Surrogate-model predictions

I-4 Ti₃Ge(110)/Im-3m Li(100); ML-estimated r2SCAN+rVV10; ideal work of separation: 1.77 J/m^2
Pm-3m YbIn(110) on Im-3m Mo(111); ML-estimated r2SCAN+rVV10; ideal work of separation: 2.63 J/m^2
P4₂/mnm MoO₂(100)/Im-3m Fe(110); ML-estimated r2SCAN+rVV10; ideal work of separation: 2.6 J/m^2
P42/mnm Bi2MgO6(101) on P42/nmc ZrO2(100); ML-estimated r2SCAN+rVV10; ideal work of separation: 2 J/m^2
I4/mcm CoSn₂(110)/Fm-3m Ag(110); ML-estimated r2SCAN+rVV10; ideal work of separation: 1.83 J/m^2
P63/mmc La(0001) on Pm-3m VIr3(110); ML-estimated r2SCAN+rVV10; ideal work of separation: 4.44 J/m^2
Pbcn FeAl3Si2(001) on I-4 Ni3P(100); ML-estimated r2SCAN+rVV10; ideal work of separation: 3.94 J/m^2
Pm-3m TbHg(111)/P4/nmm TmOI(001); ML-estimated r2SCAN+rVV10 (remark: this method failed a lab check: work of separation); ideal work of separation: 1.01 J/m^2
Pnma SrY₂O₄(001)/P-4m2 Ga₂AsP(100) [zincblende (110)]; ML-estimated r2SCAN+rVV10; ideal work of separation: 0.85 J/m^2
Fm-3m YH₂(110)/P6₃/mmc PdTe(10-10); ML-estimated r2SCAN+rVV10; ideal work of separation: 1.78 J/m^2
Zn(0001)/NaTaO₃(010); ML-estimated r2SCAN+rVV10 (remark: this method failed a lab check: a work of adhesion's change between two substrates); ideal work of separation: 0.53 J/m^2
Fm-3m TaC(100)/P4₂/mmc PtS(001); ML-estimated r2SCAN+rVV10 (remark: this method failed a lab check: work of separation); ideal work of separation: 0.99 J/m^2
C2/c NdB₃O₆(10-1)/Pnma PrScO₃(101); ML-estimated r2SCAN+rVV10; ideal work of separation: 1.61 J/m^2
P2₁/c LaTaO₄(001)/Fd-3m Si(110); ML-estimated r2SCAN+rVV10; ideal work of separation: 1.16 J/m^2
P6/mmm CoSn(10-10)/R-3m As(0001); ML-estimated r2SCAN+rVV10; ideal work of separation: 1.37 J/m^2
Pm-3m Pd₃Sn(110)/F-43m GaP(110); ML-estimated r2SCAN+rVV10 (remark: this method failed a lab check: work of separation); ideal work of separation: 2.27 J/m^2